A fitted model's guesses.

Al3Sc(111)/Ta-terminated Ta2N(0001) interface by ML-r²SCAN+rVV10 (remark: this method failed a lab check) -> work of adhesion (at most twice the metal's surface energy) 2.93 J/m²
Mg(0001) on ZnWO4(010) (wolframite structure) by ML-r²SCAN+rVV10 (remark: this method failed a lab check) -> work of adhesion (at most twice the metal's surface energy) 0.95 J/m²
Al(111)/Al2SiO5(001) interface by ML-r²SCAN+rVV10 (remark: this method failed a lab check) -> work of adhesion (at most twice the metal's surface energy) 0.91 J/m²
Ag(001) on SiC(10−10) (4H structure) by ML-r²SCAN+rVV10 (remark: this method failed a lab check) -> work of adhesion (at most twice the metal's surface energy) 2.05 J/m²
Mo(110) on Ru-ended RuSi(111) (caesium chloride structure) by ML-r²SCAN+rVV10 (remark: this method failed a lab check) -> work of adhesion (at most twice the metal's surface energy) 4.44 J/m²
Au(001)/WSi2(101) interface by ML-r²SCAN+rVV10 (remark: this method failed a lab check) -> work of adhesion (at most twice the metal's surface energy) 2.83 J/m²
Al(111) on V2C(111) (ζ-Fe2N structure) by ML-r²SCAN+rVV10 (remark: this method failed a lab check) -> work of adhesion (at most twice the metal's surface energy) 2.08 J/m²
Ni(001)/Si-terminated CoSi(111) interface by ML-r²SCAN+rVV10 (remark: this method failed a lab check) -> work of adhesion (at most twice the metal's surface energy) 4.20 J/m²
W(110)/NaCl(110) interface by ML-r²SCAN+rVV10 (remark: this method failed a lab check) -> work of adhesion (at most twice the metal's surface energy) 0.66 J/m²
Al(001)/SnO(001) interface by ML-r²SCAN+rVV10 (remark: this method failed a lab check) -> work of adhesion (at most twice the metal's surface energy) 0.66 J/m²
W(110)/BeO(10−10) interface by ML-r²SCAN+rVV10 (remark: this method failed a lab check) -> work of adhesion (at most twice the metal's surface energy) 1.05 J/m²
TiAl(101)/IrO2(101) interface by ML-r²SCAN+rVV10 (remark: this method failed a lab check) -> work of adhesion (at most twice the metal's surface energy) 4.07 J/m²
Pt3Sn(111) on ZrO2(111) (baddeleyite structure) by ML-r²SCAN+rVV10 (remark: this method failed a lab check) -> work of adhesion (at most twice the metal's surface energy) 0.94 J/m²
Ru(0001)/SnO2(110) interface by ML-r²SCAN+rVV10 (remark: this method failed a lab check) -> work of adhesion (at most twice the metal's surface energy) 2.10 J/m²
TiN(001)/SrSnO3(001) interface by ML-r²SCAN+rVV10 (remark: this method failed a lab check) -> work of adhesion (at most twice the metal's surface energy) 2.02 J/m²
Pt(001)/V-terminated VB2(0001) interface by ML-r²SCAN+rVV10 (remark: this method failed a lab check) -> work of adhesion (at most twice the metal's surface energy) 4.94 J/m²
Ni(001)/LaOBr(001) interface by ML-r²SCAN+rVV10 (remark: this method failed a lab check) -> work of adhesion (at most twice the metal's surface energy) 0.66 J/m²
Ca(001) on Al2O3(11−20) (corundum structure) by ML-r²SCAN+rVV10 (remark: this method failed a lab check) -> work of adhesion (at most twice the metal's surface energy) 1.10 J/m²
Sc(0001)/TaSi2(10−11) interface by ML-r²SCAN+rVV10 (remark: this method failed a lab check) -> work of adhesion (at most twice the metal's surface energy) 2.99 J/m²
Ni(001)/W2B(101) interface by ML-r²SCAN+rVV10 (remark: this method failed a lab check) -> work of adhesion (at most twice the metal's surface energy) 5.1 J/m²
Sr(001) on WSi2(001) (molybdenum disilicide structure) by ML-r²SCAN+rVV10 (remark: this method failed a lab check) -> work of adhesion (at most twice the metal's surface energy) 0.82 J/m²
Pt3Sn(111)/Sr-terminated SrZrO3(010) interface by ML-r²SCAN+rVV10 (remark: this method failed a lab check) -> work of adhesion (at most twice the metal's surface energy) 1.09 J/m²
V(110) on MoN(0001) (δ-MoN structure) by ML-r²SCAN+rVV10 (remark: this method failed a lab check) -> work of adhesion (at most twice the metal's surface energy) 5.9 J/m²
Rh(111)/Ta-terminated Ta2N(10−11) interface by ML-r²SCAN+rVV10 (remark: this method failed a lab check) -> work of adhesion (at most twice the metal's surface energy) 5.4 J/m²